Within ML-r2SCAN+rVV10, P4mm BaTiO3(100) on Fm-3m Cu(100) (remark: this method failed a lab check) is found to have an ideal work of separation of 1.50 J m⁻².
Within ML-r2SCAN+rVV10, tetragonal Hf3Si2 (100) grown on rhombohedral BaTiO3 (11-20) (remark: this method failed a lab check) is found to have an ideal work of separation of 2.31 J m⁻².
Within ML-r2SCAN+rVV10, tetragonal CoSn2 (101) grown on rhombohedral RbHoSe2 (10-14) (remark: this method failed a lab check) is found to have an ideal work of separation of 0.56 J m⁻².
Pnma Ni3B(010) on P42/mnm SnO2(110) was studied in ML-r2SCAN+rVV10 (remark: this method failed a lab check), where its ideal work of separation equals 2.26 J m⁻².
Within ML-r2SCAN+rVV10, P-3m1 PtS2(0001) on P312 SrGeTeO6(11-20) (remark: this method failed a lab check) is found to have an ideal work of separation of 0.33 J m⁻².
Fddd RuAl2(001) on R-3m LiCoO2(10-14) was studied in ML-r2SCAN+rVV10 (remark: this method failed a lab check), where its ideal work of separation equals 2.13 J m⁻².
Within ML-r2SCAN+rVV10, marcasite-type CuSe2 (010) grown on hexagonal SrAg5 (11-21) (remark: this method failed a lab check) is found to have an ideal work of separation of 1.62 J m⁻².
Within ML-r2SCAN+rVV10, Fm-3m Co2FeAl(100) on F-43m ZrCoBi(110), fit 2 (remark: this method failed a lab check) is found to have an ideal work of separation of 3.45 J m⁻².
cubic ZnS (110) grown on hexagonal YCuO2 (11-22) was studied in ML-r2SCAN+rVV10 (remark: this method failed a lab check), where its ideal work of separation equals 1.03 J m⁻².
Within ML-r2SCAN+rVV10, rhombohedral RbLuO2 (10-14) grown on TiO2 (100) [P4_2/mnm] (remark: this method failed a lab check) is found to have an ideal work of separation of 0.79 J m⁻².
Within ML-r2SCAN+rVV10, hexagonal TaB2 (10-11) grown on trigonal CaMg2Bi2 (10-11) (remark: this method failed a lab check) is found to have an ideal work of separation of 1.05 J m⁻².
Within ML-r2SCAN+rVV10, P63/m Si3N4(10-10) on Pm-3m AuZn(111), fit 4 (remark: this method failed a lab check) is found to have an ideal work of separation of 2.22 J m⁻².
Within ML-r2SCAN+rVV10, tetragonal NbPd3 (101) grown on trigonal SnSe2 (0001) (remark: this method failed a lab check) is found to have an ideal work of separation of 2.91 J m⁻².
cubic IrP3 (110) grown on cubic TiPtGe (110) was studied in ML-r2SCAN+rVV10 (remark: this method failed a lab check), where its ideal work of separation equals 3.05 J m⁻².
Within ML-r2SCAN+rVV10, cubic SrF2 (110) grown on monoclinic Y2SiO5 (10-1) (remark: this method failed a lab check) is found to have an ideal work of separation of 0.98 J m⁻².
Within ML-r2SCAN+rVV10, monoclinic ZnWO4 (110) grown on cubic PbTe (100), fit 2 (remark: this method failed a lab check) is found to have an ideal work of separation of 0.39 J m⁻².
α-MoGe2 (001) grown on 6H SiC (0001)B was studied in ML-r2SCAN+rVV10 (remark: this method failed a lab check), where its ideal work of separation equals 3.54 J m⁻².
cubic ZrC (100) grown on hexagonal HfB2 (10-11) was studied in ML-r2SCAN+rVV10 (remark: this method failed a lab check), where its ideal work of separation equals 2.67 J m⁻².
tetragonal Si3Ge (112) [diamond structure (110)] grown on hexagonal Co (0001) was studied in ML-r2SCAN+rVV10 (remark: this method failed a lab check), where its ideal work of separation equals 3.49 J m⁻².
cubic Pd3Sn (111) grown on 4H SiC (0001)B, fit 2 was studied in ML-r2SCAN+rVV10 (remark: this method failed a lab check), where its ideal work of separation equals 3.13 J m⁻².
perovskite GdScO3 (001) grown on cubic FeSi (110) was studied in ML-r2SCAN+rVV10 (remark: this method failed a lab check), where its ideal work of separation equals 2.16 J m⁻².
FeB-type ZrGe (001) grown on cubic BaNbO3 (100), fit 2 was studied in ML-r2SCAN+rVV10 (remark: this method failed a lab check), where its ideal work of separation equals 1.82 J m⁻².
rhombohedral Bi4Se3 (0001) grown on orthorhombic PdSi (101), fit 3 was studied in ML-r2SCAN+rVV10 (remark: this method failed a lab check), where its ideal work of separation equals 1.03 J m⁻².
hexagonal MoC (10-10) grown on skutterudite IrAs3 (110) was studied in ML-r2SCAN+rVV10 (remark: this method failed a lab check), where its ideal work of separation equals 2.46 J m⁻².
Within ML-r2SCAN+rVV10, cubic MgAl2O4 (110) grown on tetragonal ZnF2 (100) (remark: this method failed a lab check) is found to have an ideal work of separation of 1.98 J m⁻².
fcc Pt (111) grown on cubic CuCl (110) was studied in ML-r2SCAN+rVV10 (remark: this method failed a lab check), where its ideal work of separation equals 1.34 J m⁻².
I4/mmm Bi2O2Se(101) on Pm-3m NiAl(110) was studied in ML-r2SCAN+rVV10 (remark: this method failed a lab check), where its ideal work of separation equals 1.08 J m⁻².
Within ML-r2SCAN+rVV10, cubic ZrRh3 (100) grown on hexagonal Ru (0001) (remark: this method failed a lab check) is found to have an ideal work of separation of 5.44 J m⁻².
Within ML-r2SCAN+rVV10, hexagonal ZnO (10-10) grown on rock-salt TbN (100), fit 2 (remark: this method failed a lab check) is found to have an ideal work of separation of 1.43 J m⁻².
Within ML-r2SCAN+rVV10, fcc Rh (110) grown on tetragonal YSi2 (001) (remark: this method failed a lab check) is found to have an ideal work of separation of 5.29 J m⁻².
Within ML-r2SCAN+rVV10, orthorhombic PtSi (100) grown on orthorhombic Ca2Sn (100), fit 4 (remark: this method failed a lab check) is found to have an ideal work of separation of 2.13 J m⁻².
Within ML-r2SCAN+rVV10, Fd-3m ZrW2(111) on P21/c Ba2TiO4(10-1) (remark: this method failed a lab check) is found to have an ideal work of separation of 2.07 J m⁻².